Estimated by a model fitted to DFT

With surrogate r2SCAN+rVV10, we obtain for Fm-3m Ac(100) on P63/mmc WSe2(0001) (remark: this method failed a lab check: work of separation) an ideal work of separation (W_sep) of 1 J/m2.
With surrogate r2SCAN+rVV10, we obtain for Fm-3m Pd(110) on Cmce Ga(001) an ideal work of separation (W_sep) of 4.1 J/m2.